Calculated results with some random noise added

2H-aluminum nitride, S_N-N_i pair
functional: approximate HSE06
remark: the host may rearrange around S_N–N_i(+2)
binding energy of the complex ((S_N–N_i)[2+] formed from S_N[+] + N_i[+], positive if bound): -1.44 eV

silicon carbide (SiC) (P63mc), Zn hopping between interstitial positions, 4H, charge state +2
functional: approximate r²SCAN
migration barrier within the (0 0 1) plane: 1.2 eV

quartz-type germanium dioxide, F_O-Hf_Ge pair
functional: approximate HSE06
binding energy of the complex (neutral pair from neutral constituents, positive if bound): 0.4 eV

Si2N2O (Cmc21), B on Si's site next to O on N's site
functional: approximate HSE06
binding energy of the complex ((B_Si–O_N)[2-] formed from B_Si[-] + O_N[-], positive if bound): -0.26 eV

bixbyite indium oxide (Ia-3), V_In-H_i pair
functional: approximate HSE06
remark: the host may rearrange around v_In–H_i(+2); the host may rearrange around v_In–H_i(+1)
(+/2+) defect level above the top of the valence band: 0.43 eV

diamond (carbon), N_C-S_C pair
functional: approximate HSE06
(+/2+) defect level above the top of the valence band: 0.51 eV

monoclinic HfO2 (P21/c), S on O's site next to interstitial O
functional: approximate HSE06
remark: S_O–O_i(+2) has rearranged away from the named sites; S_O–O_i(0) has rearranged away from the named sites
(0/2+) defect level above the top of the valence band: 2.63 eV

zinc-blende gallium arsenide (F-43m), Mg_Ga-N_As pair
functional: approximate HSE06
binding energy of the complex ((Mg_Ga–N_As)[-] formed from Mg_Ga[-] + N_As[0], positive if bound): 0.98 eV

θ-Al2O3 (C2/m), vacancy of Al next to a vacancy of O
functional: approximate HSE06
(0/+) defect level above the top of the valence band: 0.67 eV

2H-tungsten disulfide, C_S-H_i pair
functional: approximate HSE06
binding energy of the complex (neutral pair from neutral constituents, positive if bound): 3.82 eV

ZnTe (F-43m), Ca migration by the vacancy mechanism, zinc-blende, on Zn's site, paired with a vacancy of Zn, charge -2
functional: approximate r²SCAN
migration barrier for 3D percolation: 1.6 eV

nickel monosilicide (NiSi) (Pnma), vacancy-mediated Ge diffusion on the Si sublattice, orthorhombic
functional: approximate r²SCAN
barrier to migration in the [0 1 0] direction: 1.58 eV

monoclinic zirconia (P21/c), C_O-Cl_O pair
functional: approximate HSE06
remark: a level of C_O–Cl_O may be missing
binding energy of the complex ((C_O–Cl_O)[-] formed from C_O[2-] + Cl_O[+], positive if bound): 0.23 eV

monoclinic gallium oxide, Be_Ga-Ca_Ga pair
functional: approximate HSE06
binding energy of the complex (neutral pair from neutral constituents, positive if bound): 1.58 eV

tetragonal strontium titanate (I4/mcm), F_O-H_i pair
functional: approximate HSE06
remark: sensitive to the host's soft mode; the perfect host can distort, which the reference lacks
binding energy of the complex ((F_O–H_i)[2+] formed from F_O[+] + H_i[+], positive if bound): 0.32 eV

alpha-quartz SiO2 (P3221), S on O's site next to Sn on Si's site
functional: approximate HSE06
remark: the host may rearrange around S_O–Sn_Si(-1)
(-/0) defect level below the bottom of the conduction band: 1.11 eV

ordered Hf0.5Zr0.5O2 (Pc), F_O-H_i pair, ordered alloy
functional: approximate HSE06
binding energy of the complex ((F_O–H_i)[2-] formed from F_O[-] + H_i[-], positive if bound): 0.41 eV

wurtzite gallium nitride (P63mc), C_N-Mn_Ga pair
functional: approximate HSE06
(0/+) defect level above the top of the valence band: 1.17 eV

zinc-blende gallium antimonide (F-43m), Zn_Ga-V_Sb pair
functional: approximate HSE06
remark: the host may rearrange around Zn_Ga–v_Sb(-2); v_Sb(-1) can rearrange into a lower defect; v_Sb can rearrange into a lower defect
binding energy of the complex ((Zn_Ga–V_Sb)[2-] formed from Zn_Ga[-] + V_Sb[-], positive if bound): 0.31 eV

YF3 (Pnma), Pt migration by the interstitial mechanism, orthorhombic, charge 0
functional: approximate r²SCAN
barrier to migration in the [0 1 0] direction: 1.12 eV

wurtzite BeO (P63mc), vacancy of Be next to a vacancy of O
functional: approximate HSE06
binding energy of the complex ((V_Be–V_O)[2+] formed from V_Be[0] + V_O[2+], positive if bound): 1.98 eV

cuprite (cuprous oxide), N_O-N_O pair
functional: approximate HSE06
binding energy of the complex ((N_O–N_O)[2-] formed from N_O[-] + N_O[-], positive if bound): -0.4 eV

diamond cubic silicon, C_Si-Cl_i pair
functional: approximate HSE06
binding energy of the complex ((C_Si–Cl_i)[+] formed from C_Si[0] + Cl_i[+], positive if bound): 0.15 eV

ZnS (F-43m), In migration by the interstitial mechanism, zinc-blende, charge +3
functional: approximate r²SCAN
remark: In r2SCAN a form with the displaced host atom further from the guest, or the host further rearranged, lies up to 0.3 eV below the lowest compact form
migration barrier for 3D percolation: 2.03 eV

bixbyite yttrium oxide, Si_Y-Si_Y pair
functional: approximate HSE06
remark: the host may rearrange around Si_Y–Si_Y(0)
binding energy of the complex ((Si_Y–Si_Y)[0] formed from Si_Y[-] + Si_Y[+], positive if bound): 0.83 eV

zircon-type ZrSiO4, Al_Si-Al_Si pair
functional: approximate HSE06
remark: Al_Si–Al_Si(+2) can rearrange into a lower defect; the host may rearrange around Al_Si–Al_Si(+2); the host may rearrange around Al_Si–Al_Si(+1)
(+/2+) defect level above the top of the valence band: -0.11 eV

hafnium silicate (HfSiO4) (I41/amd), W hopping between interstitial positions, zircon-type, charge state +6
functional: approximate r²SCAN
barrier to migration in the [0 0 1] direction: 1.53 eV

zinc-blende indium phosphide (F-43m), Se_P-Sn_In pair
functional: approximate HSE06
binding energy of the complex ((Se_P–Sn_In)[2+] formed from Se_P[+] + Sn_In[+], positive if bound): -0.38 eV

periclase (magnesium oxide), N_O-H_i pair
functional: approximate HSE06
remark: N_O–H_i(+4) may not be converged
binding energy of the complex ((N_O–H_i)[4+] formed from N_O[3+] + H_i[+], positive if bound): -0.42 eV

lithium tantalate (LiTaO3) (R3c), Cl hopping between interstitial positions, rhombohedral, charge state +1
functional: approximate HSE06
migration barrier for 3D percolation: 0.1 eV